Q: What does ML-r²SCAN with HSE06 band edges give for Ni replacing N in Ge1 N6 Sr7 [Pbcn, no. 60] (remark: further charges may be stable)?
A: The donor level (0/1+) above Ev is 1.10 eV.

Task: estimate the ML-DD-RSH-CAM result for a Ga-on-Al antisite in Al4 Ga6 O15 [R3, no. 146] (remark: further charges may be stable).
Answer: donor level (0/1+) above Ev 1.71 eV

Q: What does ML-DFT-HSE06 give for a Ca interstitial in Ca1 O8 Zn7 [P3m1, no. 156] (remark: further charges may be stable)?
A: The donor level (0/1+) above Ev is 2.75 eV.

Task: estimate the ML-r²SCAN with HSE06 band edges result for Cl replacing O in Bi1 O4 V1 [I41/amd, no. 141] (remark: further charges may be stable).
Answer: donor level (0/1+) above Ev 2.59 eV

Task: estimate the ML-r²SCAN with HSE06 band edges result for a K interstitial in K4 O4 Si1 [P42/n, no. 86] (remark: further charges may be stable).
Answer: donor level (0/1+) above Ev 4.52 eV

Task: estimate the ML-DFT-HSE06 result for I replacing Te in Cs3 Te3 Y1 [C2/m, no. 12] (remark: further charges may be stable).
Answer: donor level (0/1+) above Ev 2.53 eV

Task: estimate the ML-r²SCAN with HSE06 band edges result for a vacancy on the Nb sublattice in Ba4 Nb2 O12 Te1 [R3m, no. 160] (remark: further charges may be stable).
Answer: donor level (0/1+) above Ev 0.72 eV

Task: estimate the ML-DD-RSH-CAM result for Si on Al's site in Sr3Al2As4 [C2/c] (remark: further charges may be stable).
Answer: donor level (0/1+) above Ev 1.59 eV

Q: What does ML-r²SCAN with HSE06 band edges give for a H interstitial defect in Ba1 O4 W1 [P21/c, no. 14] (remark: further charges may be stable)?
A: The donor level (0/1+) above Ev is 3.89 eV.

Q: What does ML-DD-RSH-CAM give for Pb replacing Tl in Na1 O2 Tl1 [R-3m, no. 166] (remark: further charges may be stable)?
A: The donor level (0/1+) above Ev is 2.63 eV.

Q: What does ML-DFT-HSE06 give for a Zr interstitial in N4 Zr3 [Fd-3m, no. 227] (remark: further charges may be stable)?
A: The donor level (0/1+) above Ev is 1.70 eV.

Q: What does ML-DD-RSH-CAM give for Sm replacing Hg in Hg3 Mg1 S4 [P-43m, no. 215] (remark: further charges may be stable; 4f levels left out)?
A: The donor level (0/1+) above Ev is 1.73 eV.

Q: What does ML-DD-RSH-CAM give for a vacancy on the N sublattice in Al1 Ga1 N2 [I-42d, no. 122] (remark: further charges may be stable)?
A: The donor level (0/1+) above Ev is 4.11 eV.

Task: estimate the ML-DFT-HSE06 result for Al replacing Mg in hexagonal Mg3BN3 (remark: further charges may be stable).
Answer: donor level (0/1+) above Ev 2.42 eV

Q: What does ML-DD-RSH-CAM give for O vacancy in YCrSbO6 [Cc] (remark: further charges may be stable)?
A: The donor level (0/1+) above Ev is 2.84 eV.

Q: What does ML-r²SCAN with HSE06 band edges give for interstitial O in Zr3TiO8 [I-42m] (remark: further charges may be stable)?
A: The donor level (0/1+) above Ev is 1.19 eV.

Task: estimate the ML-r²SCAN with HSE06 band edges result for Al on Mg's site in Mg2InPN4 [Pmn21] (remark: further charges may be stable).
Answer: donor level (0/1+) above Ev 3.16 eV

Q: What does ML-r²SCAN with HSE06 band edges give for Ge replacing P in P10 Si7 Sr1 [P1, no. 1] (remark: further charges may be stable)?
A: The donor level (0/1+) above Ev is 0.53 eV.

Task: estimate the ML-DFT-HSE06 result for Br replacing S in B1 S2 [P21/c, no. 14] (remark: further charges may be stable).
Answer: donor level (0/1+) above Ev 1.10 eV

Q: What does ML-DFT-HSE06 give for Se replacing As in As2 O5 [Pnma, no. 62] (remark: further charges may be stable)?
A: The donor level (0/1+) above Ev is 2.92 eV.

Task: estimate the ML-DFT-HSE06 result for Cl on S's site in Sc2Co3Ge3S12 [P42/mnm] (remark: further charges may be stable).
Answer: donor level (0/1+) above Ev 1.57 eV

Q: What does ML-DFT-HSE06 give for Sb replacing Ge in Ge1 O2 [P21/c, no. 14] (remark: further charges may be stable)?
A: The donor level (0/1+) above Ev is 3.83 eV.

Task: estimate the ML-r²SCAN with HSE06 band edges result for Cl on O's site in Y2SiO5 [P21/c] (remark: further charges may be stable).
Answer: donor level (0/1+) above Ev 5.56 eV

Q: What does ML-DD-RSH-CAM give for I replacing Te in Ge1 Te6 Ti1 [C2/m, no. 12] (remark: further charges may be stable)?
A: The donor level (0/1+) above Ev is 0.53 eV.